Task: estimate the ML-r²SCAN+rVV10 result for P63/mmc AuSn(10-10) on Pnma SrTa2O6(100) (remark: this method failed a lab check).
Answer: work of separation 0.55 J m⁻²

Task: estimate the ML-r²SCAN+rVV10 result for Im-3m W(110) on Fm-3m BaTe(100) (remark: this method failed a lab check).
Answer: work of separation 1.35 J m⁻²

Task: estimate the ML-r²SCAN+rVV10 result for Cmcm YGe(001) on Fm-3m Fe3Al(110) (remark: this method failed a lab check).
Answer: work of separation 2.55 J m⁻²

Task: estimate the ML-r²SCAN+rVV10 result for a MgBe2N2(0001)/Tl2PtCl6(111) stack (remark: this method failed a lab check).
Answer: work of separation 0.39 J m⁻²

Q: What does ML-r²SCAN+rVV10 give for a LaS(100)/trigonal La2O3(0001) stack (remark: this method failed a lab check)?
A: The work of separation is 0.90 J m⁻².

Q: What does ML-r²SCAN+rVV10 give for P63mc CdBr2(0001) [4H polytype] on P-3m1 NiTe2(0001) (remark: this method failed a lab check)?
A: The work of separation is 0.26 J m⁻².

Task: estimate the ML-r²SCAN+rVV10 result for P-3m1 HfS2(0001) on Pnma Bi2S3(100) (remark: this method failed a lab check).
Answer: work of separation 0.24 J m⁻²

Q: What does ML-r²SCAN+rVV10 give for a NdSe(100)/rhombohedral MoS2(0001) stack (remark: this method failed a lab check)?
A: The work of separation is 0.87 J m⁻².

Q: What does ML-r²SCAN+rVV10 give for a NbC(100)/BiTi8O7(010) stack (remark: this method failed a lab check)?
A: The work of separation is 2.16 J m⁻².

Q: What does ML-r²SCAN+rVV10 give for I4/mcm Ni2B(110) on Fm-3m Ir(111) (remark: this method failed a lab check)?
A: The work of separation is 4.76 J m⁻².

Task: estimate the ML-r²SCAN+rVV10 result for Fm-3m Pd(100) on P-3m1 MgCl2(0001) (remark: this method failed a lab check).
Answer: work of separation 0.41 J m⁻²

Q: What does ML-r²SCAN+rVV10 give for an AuZn(100)/NiTe2(0001) stack, coincidence cell 2 (remark: this method failed a lab check)?
A: The work of separation is 1.31 J m⁻².

Q: What does ML-r²SCAN+rVV10 give for an Y2BiO2(101)/VN(100) stack (remark: this method failed a lab check)?
A: The work of separation is 1.17 J m⁻².

Task: estimate the ML-r²SCAN+rVV10 result for a Ti2AlN(0001)/Ca2V2O7(101) stack (remark: this method failed a lab check).
Answer: work of separation 3.11 J m⁻²

Q: What does ML-r²SCAN+rVV10 give for Pnma ScAlO3(100) on Pnma Sb2Se3(100) (remark: this method failed a lab check)?
A: The work of separation is 0.41 J m⁻².

Q: What does ML-r²SCAN+rVV10 give for an YP(100)/TmN(100) stack (remark: this method failed a lab check)?
A: The work of separation is 0.83 J m⁻².

Task: estimate the ML-r²SCAN+rVV10 result for an AgScSe2(10-12)/cubic HfO2(110) stack (remark: this method failed a lab check).
Answer: work of separation 1.31 J m⁻²

Q: What does ML-r²SCAN+rVV10 give for a Cu3Sn(001)/rhombohedral Ga2O3(01-12) stack (remark: this method failed a lab check)?
A: The work of separation is 1.05 J m⁻².

Task: estimate the ML-r²SCAN+rVV10 result for I-42m Zr3GeO8(101) on I-42d CuInS2(103) (remark: this method failed a lab check).
Answer: work of separation 1.33 J m⁻²

Task: estimate the ML-r²SCAN+rVV10 result for an InGaN2(010) [wurtzite (10-10)]/LaCu2(0001) stack (remark: this method failed a lab check).
Answer: work of separation 2.73 J m⁻²

Q: What does ML-r²SCAN+rVV10 give for P63/mmc Ti2AlN(0001) on C2/c YNbO4(010) (remark: this method failed a lab check)?
A: The work of separation is 2.54 J m⁻².

Task: estimate the ML-r²SCAN+rVV10 result for a SnF4(001)/SiO2(100) [I-42d] stack (remark: this method failed a lab check).
Answer: work of separation 1.83 J m⁻²

Q: What does ML-r²SCAN+rVV10 give for a NiSi2(110)/CuInS2(110) stack (remark: this method failed a lab check)?
A: The work of separation is 1.15 J m⁻².

Task: estimate the ML-r²SCAN+rVV10 result for F-43m NbFeSb(110) on P63mc CdS(11-20) (remark: this method failed a lab check).
Answer: work of separation 1.67 J m⁻²